Machine-learning estimates, not calculations

According to ML-r²SCAN+rVV10, P63/mmc Ti3SiC2(10-12) on P6/mmm HfB2(10-11) has an interfacial work of separation of 4 J/m^2.
According to ML-r²SCAN+rVV10, a film of TiAl (101) on anti-CdI2-type Nb$_2$C (01$\bar{1}$2) (remark: this method has passed no lab check, and failed one on pairs that react) has an interfacial work of separation of 3.3 J/m^2.